Surrogate-model predictions

Compound	Space group	Case	Method	Remark	Result
monoclinic ordered Hf0.5Zr0.5O2	Pc, #7	Al–Co defect pair (Al_Zr–Co_i), ordered alloy	ML-estimated DFT-HSE06	shallow levels aren't counted	transition level ε(0/−1) measured down from the CBM 1.17 eV
β-gallium oxide	C2/m, #12	K–Zr defect pair (K_Ga–Zr_Ga)	surrogate DFT-HSE06	shallow levels aren't counted	transition level ε(+1/0) measured from the VBM 1.11 eV